Neural-network predictions for known or invented materials.

According to ML-r²SCAN, the (0001) facet of trigonal scandium yttrium bromide (Sc<sub>2</sub>YBr<sub>2</sub>) in P-3m1 has a surface energy of 0.07 J/m².